crystal; space group; case; functional; remark; result
K3InF6; P21/c; -; ML-DFT-r2SCAN; -; hole effective mass 26.0 m_e
1L HfS2/Ta(100) interface; -; -; ML-r2SCAN+rVV10 with HSE06 band edges; this method failed a lab check; φBn 0.52 eV
orthorhombic Au3Ga2Y; Pmmn; -; ML-DFT-HSE06; -; estimated energy gap 0.00 eV
Na2MgI4; I-42m; -; ML-r2SCAN+rVV10; -; static relative permittivity 5.59
La3ZnAlS7; P63; Hf on La's site; ML-DFT-HSE06; further charges may be stable; trap level Et − Ev (0/+1) 2.55 eV
Ba(110) coating on Pt2Si(101); -; -; ML-r2SCAN+rVV10; this method failed a lab check; ideal work of separation (W_sep) 2.38 J/m²
Cmcm ZrSi(010) grown on P6/mmm LaZn5(0001); -; -; ML-r2SCAN+rVV10; this method failed a lab check; separation work 2.69 J/m²
junction between SiGe (Ge fraction 0.875) and Ge on a (001) Si0.75Ge0.25 substrate; -; -; ML-HSE06 + spin-orbit coupling; this method failed a lab check; conduction band lineup (Ge measured from Si0.125Ge0.875) 0.05 eV
monoclinic Se4TiZr2; C2/m; (31-1) surface plane; ML-DFT-r2SCAN; -; surface energy per unit area 0.54 J/m²
stack of two AgNbCl6 monolayers; -; -; ML-r2SCAN+rVV10; this method failed a lab check; interfacial work of separation 0.221 J/m²
hexagonal Cu3LiO6Ti2; P6_3/mcm; -; ML-r2SCAN+U; -; bulk modulus K 134 GPa
P6/mmm TaB2(0001) on R-3m Ba3P2O8(0001); -; -; ML-r2SCAN+rVV10; this method failed a lab check; separation work 0.40 J/m²
AgRh2Se4; Fd-3m; -; ML-DFT-HSE06; -; estimated energy gap 0.00 eV
cubic PbSm2Te; Fm-3m; (321) surface plane; ML-DFT-r2SCAN; -; vacuum work function 3.68 eV
tetragonal GePaSb; P4/nmm; -; ML-DFT-PBEsol; -; modulus of rigidity 54 GPa
junction between AlGaP (Al fraction 0.1875) and In0.5Al0.3125Ga0.1875P on a (110) Al0.875Ga0.125P substrate; -; -; ML-HSE06 + spin-orbit coupling; this method failed a lab check; valence band lineup (Al0.1875Ga0.8125P measured from In0.5Al0.3125Ga0.1875P) -0.17 eV
triclinic C14H32CaN10O16; P-1; (001) surface plane; ML-r2SCAN+rVV10; -; ionization potential (IP) 6.04 eV
tetragonal Mg3Rh4SSe8; I-42m; Mg self-interstitial (Mg_i); ML-DFT-HSE06; further charges may be stable; trap level Et − Ev (0/+1) 1.42 eV
tetragonal As9Ba9Li2Na4; I-4m2; -; ML-DFT-HSE06; -; estimated energy gap 0.00 eV
NiC2O5; C2/c; -; ML-r2SCAN+U; -; electron effective mass 11.2 m_e
a-Si0.73Sr0.23Y0.04O1.29N0.3; -; -; ML-DFT-HSE06; a learned potential made the glass; estimated band gap including tail states 4.56 eV
tetragonal CuIr3La2Sb4; P-4m2; -; ML-DFT-r2SCAN; -; plasma frequency 3.89 eV
rhombohedral ordered Mg2.8125Cd0.1875N2; R3; Cd vacancy (VCd); ML-r2SCAN with HSE06 band edges; further charges may be stable; acceptor ionization energy (-1/0) 0.91 eV
Ru(0001) coating on Ta3N5(011); -; -; ML-r2SCAN+rVV10; this method failed a lab check; ideal work of separation (W_sep) 2.24 J/m²
rhombohedral K2MgO6Ta2; R-3; -; ML-DFT-HSE06; -; estimated energy gap 1.54 eV
monoclinic F2O7Pr12; C2/m; (10-2) surface plane; ML-RPBE; -; HCOO adsorption energy using the revised PBE functional of Hammer, Hansen and Nørskov -3.29 eV
orthorhombic AlEuPt2Rh; Cmcm; -; ML-DFT-r2SCAN; -; estimated energy gap 0.00 eV
amorphous Zr44B28Ti22Ge6 alloy; -; -; ML-DFT-r2SCAN; a learned potential made the glass; material density 5.76 g/cc
TiIr–AlGaSb2(110) interface; -; -; ML-DFT-r2SCAN; -; interface energy per unit area 0.60 J/m²
tetragonal Ag2GaRh; P4/mmm; (110) surface plane; ML-DFT-r2SCAN; -; vacuum work function 4.34 eV
junction between Al0.875Ga0.125As0.875Sb0.125 and Al0.25Ga0.75As0.625Sb0.375 on a (001) GaAs substrate; -; -; ML-HSE06 + spin-orbit coupling; this method failed a lab check; valence band lineup (Al0.875Ga0.125As0.875Sb0.125 measured from Al0.25Ga0.75As0.625Sb0.375) -0.67 eV
orthorhombic BeCd3S3Se; Pmn2_1; (110) surface plane; ML-r2SCAN+rVV10; -; ionization potential (IP) 6.32 eV